{"compound": "a-Si0.9Dy0.1O1.95–Ge7Sn interface", "method": "ML-r2SCAN with hybrid band edges", "remark": "a learned potential made the glass; this method failed a lab check; 4f levels left out", "electron barrier [eV]": 4.42}
{"compound": "amorphous Ca0.9Mg0.1O1 on InP", "method": "ML-r2SCAN with hybrid band edges", "remark": "a learned potential made the glass; this method failed a lab check", "electron barrier [eV]": 2.02}
{"compound": "a-Sr0.9Sn0.1O1.1–GaSb interface", "method": "ML-r2SCAN with hybrid band edges", "remark": "a learned potential made the glass; this method failed a lab check", "electron barrier [eV]": 1.20}
{"compound": "a-ZnO–monolayer WSe2 interface", "method": "ML-r2SCAN with hybrid band edges", "remark": "a learned potential made the glass; this method failed a lab check", "electron barrier [eV]": -0.29}
{"compound": "a-TiO1.71N0.19–InGaAs2 interface", "method": "ML-r2SCAN with hybrid band edges", "remark": "a learned potential made the glass; this method failed a lab check", "electron barrier [eV]": 1.24}
{"compound": "a-Hf0.8Nb0.2O2.1–InP interface", "method": "ML-r2SCAN with hybrid band edges", "remark": "a learned potential made the glass; this method failed a lab check", "electron barrier [eV]": 2.02}
{"compound": "a-Zr0.8Er0.2O1.9–GaN interface", "method": "ML-r2SCAN with hybrid band edges", "remark": "a learned potential made the glass; this method failed a lab check; 4f levels left out", "electron barrier [eV]": 1.37}
{"compound": "a-TiO1.71N0.19–monolayer WS2 interface", "method": "ML-r2SCAN with hybrid band edges", "remark": "a learned potential made the glass; this method failed a lab check", "electron barrier [eV]": -0.07}
{"compound": "a-HfO1.71N0.19–SiGe3 interface", "method": "ML-r2SCAN with hybrid band edges", "remark": "a learned potential made the glass; this method failed a lab check", "electron barrier [eV]": 2.10}
{"compound": "a-Ta0.8La0.2O1.97N0.22–Ge7Sn interface", "method": "ML-r2SCAN with hybrid band edges", "remark": "a learned potential made the glass; this method failed a lab check", "electron barrier [eV]": 2.08}
{"compound": "a-Ta0.7Tm0.3O2.2–GaN interface", "method": "ML-r2SCAN with hybrid band edges", "remark": "a learned potential made the glass; this method failed a lab check; 4f levels left out", "electron barrier [eV]": 1.50}
{"compound": "amorphous Ho1O0.6N0.6 on monolayer MoTe2", "method": "ML-r2SCAN with hybrid band edges", "remark": "a learned potential made the glass; this method failed a lab check; 4f levels left out", "electron barrier [eV]": 1.76}
{"compound": "amorphous B0.5Ga0.5O0.91N0.39 on monolayer MoS2", "method": "ML-r2SCAN with hybrid band edges", "remark": "a learned potential made the glass; this method failed a lab check", "electron barrier [eV]": 1.53}
{"compound": "amorphous Si0.6P0.4O2.2 on Ga2AsP", "method": "ML-r2SCAN with hybrid band edges", "remark": "a learned potential made the glass; this method failed a lab check", "electron barrier [eV]": 3.54}
{"compound": "a-Ba2Y2O5–Ge interface", "method": "ML-r2SCAN with hybrid band edges", "remark": "a learned potential made the glass; this method failed a lab check", "electron barrier [eV]": 2.13}
{"compound": "amorphous Nb2O5 on InAs", "method": "ML-r2SCAN with hybrid band edges", "remark": "a learned potential made the glass; this method failed a lab check", "electron barrier [eV]": 2.00}
{"compound": "a-Si0.6La0.4O1.8–monolayer MoS2 interface", "method": "ML-r2SCAN with hybrid band edges", "remark": "a learned potential made the glass; this method failed a lab check", "electron barrier [eV]": 3.26}
{"compound": "a-Ta2O5–In2AsP interface", "method": "ML-r2SCAN with hybrid band edges", "remark": "a learned potential made the glass; this method failed a lab check", "electron barrier [eV]": 2.19}
{"compound": "amorphous Si0.5P0.5O1.27N0.32 on monolayer WS2", "method": "ML-r2SCAN with hybrid band edges", "remark": "a learned potential made the glass; this method failed a lab check", "electron barrier [eV]": 2.68}
{"compound": "amorphous Ta0.6La0.4O1.8N0.2 on GaN", "method": "ML-r2SCAN with hybrid band edges", "remark": "a learned potential made the glass; this method failed a lab check", "electron barrier [eV]": 1.43}
{"compound": "a-Si0.9Y0.1O1.95–InGaAs2 interface", "method": "ML-r2SCAN with hybrid band edges", "remark": "a learned potential made the glass; this method failed a lab check", "electron barrier [eV]": 4.48}
{"compound": "a-Hf0.7Al0.3O1.85–monolayer WS2 interface", "method": "ML-r2SCAN with hybrid band edges", "remark": "a learned potential made the glass; this method failed a lab check", "electron barrier [eV]": 1.96}
{"compound": "a-Ta0.8Nb0.2O1.52N0.65–InGaAs2 interface", "method": "ML-r2SCAN with hybrid band edges", "remark": "a learned potential made the glass; this method failed a lab check", "electron barrier [eV]": 1.34}
{"compound": "a-Be0.7La0.3O1.15–4H-SiC interface", "method": "ML-r2SCAN with hybrid band edges", "remark": "a learned potential made the glass; this method failed a lab check", "electron barrier [eV]": 1.11}
{"compound": "a-Ge2In2O5–GaSb interface", "method": "ML-r2SCAN with hybrid band edges", "remark": "a learned potential made the glass; this method failed a lab check", "electron barrier [eV]": -0.37}
{"compound": "amorphous Ga0.6Y0.4O0.91N0.39 on Ge", "method": "ML-r2SCAN with hybrid band edges", "remark": "a learned potential made the glass; this method failed a lab check", "electron barrier [eV]": 1.23}
{"compound": "a-Sr0.6Sc0.4O1.2–GaN interface", "method": "ML-r2SCAN with hybrid band edges", "remark": "a learned potential made the glass; this method failed a lab check", "electron barrier [eV]": 1.55}
{"compound": "a-PrSmO3–4H-SiC interface", "method": "ML-r2SCAN with hybrid band edges", "remark": "a learned potential made the glass; this method failed a lab check; 4f levels left out", "electron barrier [eV]": -0.25}
{"compound": "amorphous In0.6Al0.4O1.5 on Ga2AsSb", "method": "ML-r2SCAN with hybrid band edges", "remark": "a learned potential made the glass; this method failed a lab check", "electron barrier [eV]": -0.01}
{"compound": "amorphous Lu0.6Hf0.4O1.46N0.16 on Ge", "method": "ML-r2SCAN with hybrid band edges", "remark": "a learned potential made the glass; this method failed a lab check", "electron barrier [eV]": 2.59}
{"compound": "a-Nb0.8Hf0.2O2.06P0.23–GaN interface", "method": "ML-r2SCAN with hybrid band edges", "remark": "a learned potential made the glass; this method failed a lab check", "electron barrier [eV]": 0.93}
{"compound": "amorphous B0.9Ge0.1Se1.55 on monolayer WSe2", "method": "ML-r2SCAN with hybrid band edges", "remark": "a learned potential made the glass; this method failed a lab check", "electron barrier [eV]": 0.98}